Estimates for ideal, clean interfaces

P-3m1 HfTe2(0001) on a P63/mmc Ti2GaN(0001) substrate | ML-estimated r2SCAN+rVV10 | W_sep 1.75 J m-2
Fd-3m HfMo2(100) on Pm-3m TmMg(100) | ML-estimated r2SCAN+rVV10 | W_sep 4.05 J m-2
I4/mmm CaO2(001) on a Pm-3m SrZrO3(100) substrate | ML-estimated r2SCAN+rVV10 | W_sep 0.81 J m-2
Fm-3m Co(100) on an I41/amd ThCl4(101) substrate | ML-estimated r2SCAN+rVV10 (remark: this method failed a lab check: work of separation) | W_sep 0.81 J m-2